Estimated by a model fitted to DFT

We ran ML-predicted r²SCAN+rVV10 on a film of ScB₂(101̄1) on Os(0001) and found that its ideal work of separation (W_sep) is 4.3 J/m2.
We ran ML-predicted r²SCAN+rVV10 on Rh(001) deposited on scheelite-type SrMoO₄(001) (remark: this method failed a lab check: a work of adhesion's change between two substrates) and found that its separation work is 1 J/m2.
We ran ML-predicted r²SCAN+rVV10 on a film of Ir(111) on K₂PtCl₆(110) (remark: this method failed a lab check: work of separation) and found that its ideal work of separation (W_sep) is 0.8 J/m2.
When Fm-3m ScS(100) on Im-3m V(100) is calculated with ML-predicted r²SCAN+rVV10, the ideal work of separation (W_sep) is 2.2 J/m2.
When a film of AlSb(110) on Zn₂SnO₄(100) [spinel (110)] is calculated with ML-predicted r²SCAN+rVV10, the ideal work of separation (W_sep) is 1.7 J/m2.
When F-43m HoNiSb(110) on F-43m CuI(110) is calculated with ML-predicted r²SCAN+rVV10, the ideal work of separation (W_sep) is 1.4 J/m2.
We ran ML-predicted r²SCAN+rVV10 on Fm-3m SrF2(110) on I4/mmm K2MgH4(001) and found that its ideal work of separation (W_sep) is 0.6 J/m2.
We ran ML-predicted r²SCAN+rVV10 on a film of NaBr(100) on CaS(100) and found that its ideal work of separation (W_sep) is 0.7 J/m2.
We ran ML-predicted r²SCAN+rVV10 on a film of tetragonal BaTiO₃(110) on BaPdS₂(010) and found that its ideal work of separation (W_sep) is 0.9 J/m2.
We ran ML-predicted r²SCAN+rVV10 on a film of Mo₂B(211) on Sb₂Se₃(101) (remark: this method failed a lab check: work of separation) and found that its ideal work of separation (W_sep) is 2.4 J/m2.
We ran ML-predicted r²SCAN+rVV10 on Fm-3m Ni(111) on P63/mmc BN(0001) (remark: this method failed a lab check: work of separation) and found that its ideal work of separation (W_sep) is 1 J/m2.
When a film of AlB2-type YSi₂(101̄1) on InSe(0001) (P6̄m2) is calculated with ML-predicted r²SCAN+rVV10 (remark: this method failed a lab check: work of separation), the ideal work of separation (W_sep) is 0.3 J/m2.